Crystal	Method	Remark	Valence band offset of the first layer with respect to the second layer [eV]
Ga₀.₁₂₅In₀.₈₇₅As/In₀.₁₂₅Al₀.₃₁₂₅Ga₀.₅₆₂₅Sb heterojunction, strained to InAs (110)	ML-HSE06 + SOC	this method failed a lab check	-0.56
Ga₀.₈₇₅Al₀.₁₂₅Sb/InP heterojunction, strained to Al₀.₁₂₅Ga₀.₈₇₅Sb (001)	ML-HSE06 + SOC	this method failed a lab check	0.74